We used a machine-learned model to estimate what the named method would give for every value below; these are not calculations or measurements. Some random noise has been added.

In the ML-predicted HSE06 description of a vacancy whose nearest neighbours include two C and one Te in Si (Fd-3m), the vacancy-dopant cluster binding energy (amount by which the neutral cluster lies below all its isolated neutral parts) is about 3.9 eV.
The ML-predicted HSE06 result for the defect-pair binding energy (all species neutral, positive for attraction) of Ga2O3 with an interstitial Sc atom sitting right next to the Sc_Ga substitutional defect is 0.34 eV.
If ML-predicted r2SCAN is used for the Nb/Ge(001) interface with an interstitial Ti atom (remark: an idealized interface), the resulting dopant segregation energy is about -2.2 eV.
In the case of a single Cr interstitial at the Si(001) face beneath a layer of ZrIr2 (remark: an idealized interface), the interfacial segregation energy from ML-predicted r2SCAN is about -1.41 eV.
The binding energy for one Cu atom in an interstitial position and an extra Pd atom between lattice sites in adjacent positions in the Si (Fd-3m) lattice (remark: all defects neutral), according to ML-predicted HSE06, is 0.64 eV.
Evaluating the relaxed work of separation for TaN-ended tungsten carbide-type TaN(10-11) covered first with 5.7 atoms/nm² of Cl and then with K(110) (remark: this method has passed no lab check, and failed one on pairs that react) with ML-predicted r2SCAN+rVV10 gives about 0.9 J/m².
ML-predicted r2SCAN puts the dopant segregation energy (best interface site relative to the semiconductor interior, negative if the interface is preferred) for interstitial Ni at the boundary between SiGe(110) and a film of Ti3Rh5 (remark: an idealized interface) at -1.2 eV.
In the case of the W interstitial as a nearest neighbour of a single Sc interstitial in hafnon, HfSiO4 (remark: all defects neutral), the defect-defect binding energy from ML-predicted HSE06 is 0.2 eV.
The relaxed work of separation (cost per unit area of detaching the film, with the impurity on the more favourable face) that ML-predicted r2SCAN assigns to a film of Ca(111) on ScB2(10-11) (aluminium diboride structure) with 3/4 ML of N at the interface (remark: not checked against measurements) is 2.59 J/m2.
According to ML-predicted HSE06, the interstitial-to-cluster binding energy for one vanadium atom in an interstitial position bound to a vacant site bordered by two Ga in substitutional positions in silicon (remark: all defects neutral) equals 2.6 eV.
System: an interface between Os (hcp) and Si(110) containing Ni at an interstitial site (remark: an idealized interface); functional: ML-predicted r2SCAN; segregation energy per atom (most stable interface position minus a position inside the semiconductor): about -1.2 eV.
In ML-predicted r2SCAN, the segregation energy (energy change on moving the dopant from inside the semiconductor to its most stable interface site) associated with the Bi_Si substitutional defect in the interfacial region of amorphous Al2O3/Si3Ge(001) (remark: an idealized interface; a learned potential made the glass) is -1.59 eV.
[ML-predicted r2SCAN] The segregation energy (final minus initial energy as the dopant leaves the semiconductor interior for the best interface site) for the CaGe (CrB type)/SiGe(001) interface with a substitutional In atom (remark: an idealized interface) is -1.14 eV.
ML-predicted r2SCAN segregation energy (minimum dopant energy over interface sites minus its energy within the semiconductor) for Nb at an interstitial site placed at the ScGe-on-SiGe(001) interface (remark: an idealized interface): about -1.0 eV.
Property: relaxed work of separation (impurity left on the energetically preferred surface); system: CoAl(110) deposited over Cl at 0.21 monolayer coverage on Mo-ended A15-type Mo3Si(001) (remark: not checked against measurements); ML-predicted r2SCAN value: 0.77 J/m2.
Turning to the Se-on-Si substitution in the interfacial region of Nb3Ge/Si(001) (remark: an idealized interface), the ML-predicted r2SCAN segregation energy amounts to about -1.7 eV.
In ML-predicted HSE06, the neutral-pair binding energy (positive when the pair is more stable than its separate neutral parts) associated with the first-neighbour pair formed by Ti substituting for B and one Bi atom in place of a host As atom in BAs is about 1.4 eV.
Our ML-predicted r2SCAN estimate of the segregation energy (best interface site versus semiconductor bulk, negative values favour pile-up) for a single Al atom replacing Si at the Er5Si3/SiGe(001) interface (remark: an idealized interface) is -1.0 eV.
